Surrogate-model predictions

Q: What does ML-HSE06 give for C on O's site next to a vacancy of Cu in Cu2O (space group Pn-3m) (remark: shallow levels aren't counted)?
A: The transition level above valence band (0/-1) is 1.02 eV.

Task: estimate the surrogate HSE06 result for a nearest-neighbor pair of a La_Hf substitution and Cd replacing a Hf atom in monoclinic HfO2 (space group P21/c).
Answer: binding energy of the pair in charge state -1 0.96 eV

Q: What does surrogate HSE06 give for a complex of the Be_Ge substitutional defect and one Li atom in an interstitial position at nearest-neighbour separation in quartz-type GeO2?
A: The pair binding energy (Be_Ge(-2) + Li_i(+1) → Be_Ge–Li_i(-1)) is 2.52 eV.

Task: estimate the surrogate r2SCAN result for vacancy-assisted F on O sites (with V_O) in the -1 charge state in wurtzite BeO.
Answer: migration enthalpy 5.35 eV

Task: estimate the surrogate HSE06 result for a Fe_i interstitial beside a fluorine interstitial in 4H-SiC.
Answer: complex binding energy for total charge 0 0.97 eV

Q: What does ML-estimated HSE06 give for a complex of substitutional Ta on the B sublattice and Ti in place of one B atom in cubic BAs (space group F-43m) (remark: shallow levels aren't counted)?
A: The energy of the +2/+1 transition above the valence band top is 0.59 eV.

Q: What does surrogate HSE06 give for the first-neighbour pair formed by O at an interstitial site and Be at a site normally held by Al in α-Al2O3 (space group R-3c)?
A: The Fermi-level-dependent binding energy at the conduction band's bottom is -0.44 eV.

Q: What does ML-predicted r2SCAN give for the +1 state of interstitial K atoms in fluorite CaF2?
A: The migration barrier is 2.03 eV.

Q: What does surrogate HSE06 give for Si at a site normally held by Zr with Ca on the Hf sublattice as its nearest neighbour in Hf0.5Zr0.5O2 in hafnia's polar orthorhombic form, with Hf and Zr in alternate (001) planes (remark: shallow levels aren't counted)?
A: The transition level above valence band (-2/-4) is 5.42 eV.

Task: estimate the ML-HSE06 result for a complex of the C interstitial and the Ga-on-Si substitution at nearest-neighbour separation in α-quartz SiO2.
Answer: fixed-charge binding energy for Ga_Si(-1) + C_i(0) → Ga_Si–C_i(-1) 0.46 eV

Task: estimate the ML-estimated HSE06 result for a complex of substitutional As on the Si site and substitutional Ag on the Si site at nearest-neighbour separation in diamond cubic Si (remark: shallow levels aren't counted).
Answer: 0/-1 level, VBM-referenced 0.83 eV

Q: What does ML-HSE06 give for C substituting for N paired with substitutional Sc on the Si sublattice in beta-Si3N4 (space group P63/m)?
A: The binding energy for E_F pinned at the conduction band's bottom is -1.3 eV.

Task: estimate the ML-estimated HSE06 result for a nearest-neighbor pair of an yttrium atom occupying a gallium site and carbon replacing a gallium atom in alpha-GaN.
Answer: binding energy of the 0 complex 0.75 eV

Task: estimate the ML-predicted HSE06 result for a nearest-neighbor pair of Se in place of one N atom and substitutional Fe on the B sublattice in bulk hexagonal BN (remark: shallow levels aren't counted).
Answer: energy of the 0/-1 transition above the valence band top 5.33 eV

Task: estimate the ML-predicted HSE06 result for Zn on the O site paired with a Zr_Ga substitution in crystalline InGaZnO4, with Ga and Zn ordered in rows.
Answer: complex binding energy for total charge +2 -0.05 eV

Q: What does surrogate r2SCAN give for Bi atom at an interstitial site [+3] in monoclinic ZrO2?
A: The activation energy for migration is 2.11 eV.

Q: What does ML-estimated HSE06 give for Zr on the Ti site beside Si replacing a Ti atom in rutile TiO2?
A: The energy lowering upon pairing, Si_Ti(0) + Zr_Ti(0) → Si_Ti–Zr_Ti(0) is -0.03 eV.

Q: What does ML-estimated HSE06 give for one Mn atom in an interstitial position with a single Pd atom replacing Ge as its nearest neighbour in diamond-cubic Ge (space group Fd-3m) (remark: shallow levels aren't counted)?
A: The ε(+1/0) referenced to the valence band edge is 0.21 eV.

Q: What does surrogate HSE06 give for the C_O-Nb_Zn complex in wurtzite ZnO?
A: The complex binding energy, C_O(-1) + Nb_Zn(+1) → C_O–Nb_Zn(0) is 1.61 eV.

Q: What does ML-r2SCAN give for W on the Al site paired with a Al vacancy with charge 0 in AlAs (zinc-blende)?
A: The migration barrier is 2.12 eV.

Q: What does ML-r2SCAN give for the interstitial Ge atom in the +2 charge state in bixbyite Y2O3?
A: The energy barrier for diffusion (excluding formation) is 1.56 eV.

Task: estimate the estimated HSE06 result for Re substituting for Si with Be occupying one Si site as its nearest neighbour in Si2N2O (space group Cmc21).
Answer: binding energy at E_F = the valence band's top 0.91 eV

Q: What does surrogate HSE06 give for a complex of the Hf_W substitutional defect and Be on the W sublattice at nearest-neighbour separation in bulk 2H-WSe2?
A: The binding energy of the complex formed via Be_W(0) + Hf_W(-1) → Be_W–Hf_W(-1) is 1.02 eV.

Q: What does surrogate HSE06 give for interstitial Li next to interstitial Ni in wurtzite AlN?
A: The binding energy (positive if they attract) (Li_i(+1) + Ni_i(0) → Li_i–Ni_i(+1)) is 0.29 eV.